Values estimated by a neural network for real and hypothetical materials (not calculations)

Within ML-r²SCAN+rVV10, Ta4Co6Ni10Rh (P-62m) is found to have a predicted E_g of 0.0 eV.